Learned estimates of DFT results (not calculations).

Na₂YGaCl₆ (R3) by ML-r2SCAN+rVV10 -> estimated band gap 4.12 eV
fcc Au, dilute Ru impurity by ML-r²SCAN -> ΔH_sol (elemental solute reference) 1.41 eV